Estimates for ideal, clean interfaces

According to estimated r²SCAN+rVV10, tetragonal Pd₄S (100)/L21 Co₂FeAl (110) has a work of separation (WoS) of 3.76 J/m².